# Learned estimates of DFT results for real and hypothetical materials

We ran ML-r2SCAN on Nd4Mg7Ge6 in C2/m and found that its highest plasma frequency ω_p in any direction is 2.56 eV.